* BaAg2Se2 in P-3m1: ML-r²SCAN+rVV10 effective mass of electrons 0.163 mₑ
* ordered Hf0.5Ti0.5O2 in Cmmm, no. 65: ML-r2SCAN effective mass of electrons 1.28 mₑ
* Ba3O8Ta2 in R-3m, no. 166: ML-r2SCAN effective mass of electrons 0.48 mₑ
* Cl11MgNb3Rb in P-1, no. 2: ML-r²SCAN+U effective mass of electrons 15.8 mₑ
* Cs2HSb in Pnma, no. 62: ML-r²SCAN+rVV10 effective mass of electrons 0.49 mₑ
* Ga2O6SiSr in C2, no. 5: ML-r2SCAN effective mass of electrons 0.43 mₑ
* ordered Hf0.5Zr0.5MgF6 in Cmme, no. 67: ML-r2SCAN effective mass of electrons 14.9 mₑ
* C14H8MnN8 in C2/c, no. 15: ML-r²SCAN+rVV10 effective mass of electrons 8.0 mₑ
* H8NO4Se5Tl in P2_1, no. 4: ML-r²SCAN+rVV10 effective mass of electrons 0.87 mₑ
* AlCaMn3Sb13Te22 in Cm, no. 8: ML-r²SCAN+rVV10 effective mass of electrons 0.39 mₑ
* Na3O4Pa in Cmmm, no. 65: ML-r2SCAN effective mass of electrons 14.2 mₑ
* Ca2CoTe3 in Pnma, no. 62: ML-r²SCAN+rVV10 effective mass of electrons 3.6 mₑ
* Y2Sn3N6 in C2/m: ML-r2SCAN effective mass of electrons 0.29 mₑ
* Mn10H14N2O3 in P-1: ML-r²SCAN+rVV10 effective mass of electrons 3.2 mₑ
* CaNa2PaS4 in C2/m, no. 12: ML-r²SCAN+rVV10 effective mass of electrons 3.8 mₑ
* UO2(OH)2 in Cmce: ML-r²SCAN+rVV10 effective mass of electrons 7.5 mₑ
* C26H30N12O8 in P-1, no. 2: ML-r²SCAN+rVV10 effective mass of electrons 9.4 mₑ
* Cl3La3N2 in Cmmm, no. 65: ML-r²SCAN+rVV10 effective mass of electrons 1.07 mₑ
* Tl2Mg3S4 in C2/c: ML-r²SCAN+rVV10 effective mass of electrons 0.50 mₑ
* F4Li2Ni3O2 in C2/m, no. 12: ML-r²SCAN+U effective mass of electrons 5.1 mₑ
* MnH8C9N6O6 in P2_1/c, no. 14: ML-r²SCAN+rVV10 effective mass of electrons 5.4 mₑ
* CaN8Si6 in P6_3/mmc, no. 194: ML-r2SCAN effective mass of electrons 0.68 mₑ
* Pb2As3O6Br in P21/m: ML-r2SCAN effective mass of electrons 1.01 mₑ
* C2H9GaN2 in P21/c: ML-r²SCAN+rVV10 effective mass of electrons 1.23 mₑ
* BiEuFr in P4/nmm, no. 129: ML-r2SCAN effective mass of electrons 0.34 mₑ
* CaCdRb2Sb2 in Ibam, no. 72: ML-r²SCAN+rVV10 effective mass of electrons 0.42 mₑ
* FeO6PrPu in P312, no. 149: ML-r²SCAN+U effective mass of electrons 11.5 mₑ
* NaPSr in P-62m, no. 189: ML-HSE06 with spin-orbit coupling where it matters, over all directions effective mass of electrons 0.29 mₑ
* Al2MgSe4 spinel: ML-r²SCAN+rVV10 effective mass of electrons 0.35 mₑ
* H20OP16 in P2_1, no. 4: ML-r²SCAN+rVV10 effective mass of electrons 3.3 mₑ
* Ba2OSe in Cmcm: ML-r²SCAN+rVV10 effective mass of electrons 0.52 mₑ
* orthorhombic AlCsH4: ML-r2SCAN effective mass of electrons 0.95 mₑ